Machine-learning estimates (not calculations)

Calculations on the Ni_Mg–Mg_Ni double antisite in Mg4NiBi [C2/c] (charge: 0) with ML-r2SCAN yield an antisite pair formation energy (nearby sites) of 1.46 eV.
Calculations on Rh2CS [P63/mmc] with ML-PBEsol yield an incompressibility of 224 GPa.
With ML-r2SCAN with HSE06's shift, we obtain for glassy silicon lanthanum lead oxide (La/(Si+La+Pb) = 0.32, Pb/(Si+La+Pb) = 0.17) (remark: a learned potential made the glass; this method failed a lab check) a predicted optical band gap Eg from the Tauc plot of 4.63 eV.
Calculations on Sc3PN4 [Cmmm] with ML-r2SCAN yield a G of 154 GPa.
With ML-r2SCAN+rVV10, we obtain for CaZnPb4Br12 [Immm] a predicted band gap Eg of 3.12 eV.
With ML-optB86b-vdW, we obtain for KNa5ThAg2As4 [P21/c] a formation energy per atom of -0.55 eV atom⁻¹.
Calculations on β-Ga2O3/β-AlGaO3 on β-AlIn0.25Ga0.75O3(001) with an ML model of a dielectric-dependent hybrid with spin–orbit coupling (remark: this method failed a lab check) yield a VBO (β-Ga2O3 relative to β-AlGaO3) of 0.10 eV.
With ML-HSE06, we obtain for Cl on O's site in ZnSe2O5 [Pbcn] (remark: further charges may be stable) a (+1/0) level relative to the valence band maximum of 2.46 eV.
With ML-r2SCAN, we obtain for Cu at infinite dilution in indium metal [I4/mmm] a dissolution energy from the elemental solute of 0.77 eV.
With ML-r2SCAN, we obtain for Th2AsTe [P63/mmc] (remark: without LO-TO splitting) an ω_max(Γ) of 181 1/cm.
Calculations on ZrTi3 (221) [Pm-3m] with ML-r2SCAN yield an electron work function of 3.68 eV.
Calculations on SiTe2Se2 [R-3m] with ML-r2SCAN+rVV10 yield a predicted band gap Eg of 0.00 eV.
With ML-r2SCAN, we obtain for a largely disordered Cu3Pb/a-HfSiO4 gate stack, with 4.5 interfacial O atoms per nm² (remark: a learned potential made the glass) a W_sep (unrelaxed) of 1.40 J m-2.
Calculations on Sc2O2(MoO4) [C2/c] with ML-r2SCAN yield a conduction-band effective mass of 5.3 m_e.
With ML-r2SCAN+rVV10, we obtain for cubic BN(111)B covered by MnSb(10-10) (remark: this method failed a lab check) a work of separation W_sep of 1.27 J m-2.
Calculations on glassy As-Y-Te (27 at.% Y and 23 at.% Te, balance As) with ML-r2SCAN+rVV10 (remark: a learned potential made the glass) yield a mass density of 5.33 g cm⁻³.
With ML-r2SCAN+rVV10, we obtain for SrS(100) covered by IrO2(100), coincidence cell 2 (remark: this method failed a lab check) a work of separation W_sep of 1.21 J m-2.
With ML-r2SCAN with HSE06 band edges, we obtain for LaRh2 on a Si(111) substrate, with segregated Pt (remark: this method failed a lab check) an n-type SBH of 0.58 eV.
With ML-r2SCAN+rVV10, we obtain for K2UO4(001) covered by GaSb(110) (remark: this method failed a lab check) a work of separation W_sep of 0.18 J m-2.
Calculations on Sr14Y2Si2Sb7Pd26 [Cc] with ML-r2SCAN yield a formation energy per atom of -0.86 eV atom⁻¹.
Calculations on Mg5V3O8 [R-3m] with ML-r2SCAN+U yield a mh of 7.6 m_e.
With ML-r2SCAN, we obtain for Ni4InAlP (100) [P4/mmm] an electron work function of 4.57 eV.
With ML-r2SCAN+rVV10 with HSE06 band edges, we obtain for a Cu2SiS3(010)/CuGaS2(110) junction a VBO (Cu2SiS3 relative to CuGaS2) of 0.36 eV.
With ML-r2SCAN+rVV10, we obtain for NiRhTe6 [R-3] a plasma frequency of 3.58 eV.